{"formula": "interface between MoIr3 and GaP(110)", "xc": "ML-r2SCAN", "specific interface energy γi [J/m2]": 1.17}
{"formula": "interface between Sc3CoC4 and 3C-SiC(001)", "xc": "ML-r2SCAN", "specific interface energy γi [J/m2]": 1.66}
{"formula": "IrSn on N-terminated diamond(001)", "xc": "ML-r2SCAN", "specific interface energy γi [J/m2]": 3.83}
{"formula": "interface between VPt and β-Ga2O3(100)", "xc": "ML-r2SCAN", "specific interface energy γi [J/m2]": 0.47}
{"formula": "interface between YGe and SiGe(110)", "xc": "ML-r2SCAN", "specific interface energy γi [J/m2]": 0.75}
{"formula": "CoP on GaN(000-1)", "xc": "ML-r2SCAN", "specific interface energy γi [J/m2]": 1.57}
{"formula": "PdSb2 on AlGaSb2(110)", "xc": "ML-r2SCAN", "specific interface energy γi [J/m2]": 0.70}
{"formula": "interface between InP3 and SiGe(110)", "xc": "ML-r2SCAN", "specific interface energy γi [J/m2]": 0.66}